Learned estimates of DFT results for real and hypothetical materials (not calculations)

With ML-r²SCAN+U, we obtain for C₁₀H₁₈O₅ in C2 an ε_∞ of 2.36.

With ML-r²SCAN, we obtain for BaMoO₄ in I4₁/a an ε_elec from r2SCAN of 3.38.

With ML-HSE, we obtain for C₄H₁₇B₁₁ in P2₁/m an ε_∞ of 2.83.

Calculations on Mg₄Si₂O₇(OH)₂·H₂O in Imm2 with ML-r²SCAN yield an ε_elec from r2SCAN of 2.40.

Calculations on VCl₃·6H₂O in P2₁/c with ML-HSE yield an ε_∞ of 2.48.

Calculations on FeMnS₃ in P2₁/m with ML-HSE yield an ε_∞ of 13.1.

Calculations on Al₆Cd₃Ge₂O₂₂W₂ in P-42m with ML-r²SCAN yield an ε_elec from r2SCAN of 3.83.

Calculations on BaC₂NiO₇Sr in P321 with ML-r²SCAN yield an ε_∞ of 3.07.

Calculations on CuInP2Se6 in P-1 with ML-r²SCAN yield an ε_elec from r2SCAN of 8.3.

With ML-HSE06, on the structure from r²SCAN, we obtain for BeMg₃S₄ in Pmn2₁ an ion-clamped dielectric constant from the HSE06 hybrid functional of 3.98.

Calculations on GaGePSe in P3m1 with ML-HSE yield an ε_∞ of 8.3.

Calculations on S₈V₇ in P-1 with ML-HSE yield an ε_∞ of 12.9.